Machine-learning estimates, not calculations

- I4/m Zr5Te4(110) on Pm-3m TiTc(111): ML-r²SCAN+rVV10 W_sep 2.17 J/m2
- Pnma SrY2O4(001) on Immm K2PtS2(001): ML-r²SCAN+rVV10 W_sep 0.46 J/m2